{"formula": "Al₂(CN₂)₃", "sg": "R-3c", "case": "one carbon and one nitrogen atom with their lattice sites swapped, charge: 0", "xc": "ML-r2SCAN", "close anti-site pair energy [eV]": 2.84}
{"formula": "palladium(II) selenide", "sg": "P4₂/mbc", "case": "Br-on-Se substitution", "xc": "ML-r2SCAN with HSE06 band edges", "remark": "further charges may be stable", "(0/+) thermodynamic transition level above the valence band edge [eV]": 0.89}
{"formula": "K₆Ce₃Al₂Bi₃S₁₅", "sg": "P2/m", "xc": "ML-r2SCAN", "electronic part of the relative permittivity at the r²SCAN level": 5.12}
{"formula": "molybdenum", "case": "isolated Sc impurity", "xc": "ML-r2SCAN", "ΔH_sol (elemental solute reference) [eV]": -0.13}
{"formula": "V₆AuSe", "sg": "Pm-3", "xc": "ML-r2SCAN", "estimated band-gap energy [eV]": 0.00}
{"formula": "GaAs/Hg₀.₅Zn₀.₅Se interface, pseudomorphic on GaAs(110)", "xc": "ML-HSE06 + spin-orbit coupling", "remark": "this method failed a lab check", "valence-band edge of the first layer above that of the second layer [eV]": 0.27}
{"formula": "I4/mmm In(001) on Pna21 CdP2(010)", "xc": "ML-r2SCAN+rVV10 with HSE06 band edges", "remark": "this method failed a lab check", "n-type barrier height [eV]": 1.24}
{"formula": "monolayer ZrSe2 on Ti(0001)", "xc": "ML-r2SCAN+rVV10", "unrelaxed W_sep [J m⁻²]": 2.65}
{"formula": "Ta(110) on SrF2(110) (fluorite structure)", "xc": "ML-r2SCAN+rVV10", "remark": "this method failed a lab check", "work of interfacial separation per unit area [J m⁻²]": 0.72}
{"formula": "Zr3Sc3V14C16", "sg": "Fmm2", "xc": "ML-r2SCAN", "shear modulus of elasticity [GPa]": 154}
{"formula": "Na₂Zn₃GeP₂O₁₁", "sg": "P-1", "xc": "ML-r2SCAN", "formation energy [eV atom⁻¹]": -2.12}
{"formula": "CeHf₅Mn₄Al₃", "sg": "R-3m", "xc": "ML-r2SCAN", "compression modulus [GPa]": 90}
{"formula": "BaNi(PO₄)₂", "sg": "C2/m", "xc": "ML-r2SCAN+U", "hole effective mass [m0]": 3.01}
{"formula": "tantalum trialuminide", "sg": "I4/mmm", "xc": "ML-r2SCAN", "direction-averaged coefficient of linear thermal expansion (CLTE) at 300 K [ppm/°C]": 8.3}
{"formula": "Gd₂SiF₂", "sg": "P4/nmm", "xc": "ML-r2SCAN+rVV10", "shear modulus of elasticity [GPa]": 47.8}
{"formula": "Ba₀.₅Sr₀.₅ZrO₃/SrSnO₃ interface, pseudomorphic on SrSnO₃(001)", "xc": "an ML model of a dielectric-dependent hybrid + spin-orbit coupling", "remark": "this method failed a lab check", "conduction-band edge of the second layer above that of the first layer [eV]": -1.46}